At the ML-DFT-r2SCAN level, hexagonal Fe4TaHf3 (P6/mmm) shows an estimated band gap of 0.00 eV.
At the ML-DFT-r2SCAN level, the ScGe/diamond (110) interface shows an interface energy of 3.28 J/m².
At the ML-DFT-PBEsol level, a rhombohedral AlCoLu4Si4(11-20) slab (R3m) shows a surface energy of 1.54 J/m2.
According to ML-DFT-r2SCAN, Cu in dilute solid solution in fcc gold has a heat of solution from its element of 0.02 eV.